Estimated by a model fitted to DFT

* monoclinic hafnium(IV) oxide [P21/c, No. 14], Cr–Zr defect pair (Cr_i–Zr_Hf): ML-predicted HSE06 binding energy Eb for Zr_Hf⁰ + Cr_i³⁺ ⇌ (Zr_Hf-Cr_i)³⁺ (isolated defects minus complex) 0.05 eV
* β-gallium sesquioxide [C2/m, No. 12], Zn–In defect pair (Zn_Ga–In_Ga): ML-predicted HSE06 (remark: shallow levels aren't counted) trap level Et − Ev (+/0) 0.65 eV
* elemental silicon, Be–B defect pair (Be_Si–B_Si): surrogate HSE06 binding energy Eb for B_Si⁻ + Be_Si²⁻ ⇌ (B_Si-Be_Si)³⁻ (isolated defects minus complex) -1.23 eV
* rutile germanium(IV) oxide [P42/mnm, No. 136], Mn diffusing interstitially, triply positive: surrogate r2SCAN migration barrier 1.07 eV
* 4H-carborundum, Ga–Cu defect pair (Ga_Si–Cu_C): ML-HSE06 binding energy Eb for Cu_C⁺ + Ga_Si⁰ ⇌ (Cu_C-Ga_Si)⁺ (isolated defects minus complex) 1.51 eV
* tetragonal strontium titanium trioxide [I4/mcm, No. 140], P diffusing interstitially, singly negative: estimated r2SCAN migration barrier 1.22 eV
* hafnium zirconate [Pc, No. 7], Si–Sc defect pair (Si_O–Sc_Zr), an ordered alloy: ML-HSE06 binding energy Eb for Fermi level at the host's own trapped hole's level (isolated defects minus complex) 1.26 eV
* theta-aluminum(III) oxide, C–S defect pair (C_i–S_O): ML-estimated HSE06 (remark: shallow levels aren't counted) trap level Et − Ev (+/0) 3.22 eV
* aluminium arsenide, vacancy–F defect pair (V_Al–F_As): ML-HSE06 (remark: shallow levels aren't counted) trap level Et − Ev (0/-) 0.75 eV
* orthorhombic yttrium(III) fluoride [Pnma, No. 62], Ca diffusing interstitially, doubly positive: surrogate r2SCAN migration barrier 1.57 eV
* zinc-blende ZnSe [F-43m], Si on Zn's site next to a vacancy of Zn: surrogate HSE06 binding energy Eb for Si_Zn²⁺ + V_Zn²⁻ ⇌ (Si_Zn-V_Zn)⁰ (isolated defects minus complex) 1.62 eV
* zinc-blende GaP [F-43m], interstitial N next to interstitial Ni: surrogate HSE06 binding energy Eb for EF = Ev + Eg/2 (isolated defects minus complex) 0.68 eV
* 2H-MoS2 [P63/mmc], Ge on Mo's site next to Ti on Mo's site: ML-predicted HSE06 (remark: shallow levels aren't counted) trap level Et − Ev (2-/3-) 1.22 eV
* hexagonal lanthanum sesquioxide [P-3m1, No. 164], Sn–Li defect pair (Sn_La–Li_La): ML-predicted HSE06 binding energy Eb for Li_La²⁻ + Sn_La⁺ ⇌ (Li_La-Sn_La)⁻ (isolated defects minus complex) 0.51 eV
* BN [F-43m], Cr migration by the interstitial mechanism, zinc-blende, charge +2: estimated HSE06 migration barrier 2.58 eV
* Y3Al5O12 [Ia-3d], Ta migration by the interstitial mechanism, garnet, charge +1: ML-HSE06 migration barrier 1.3 eV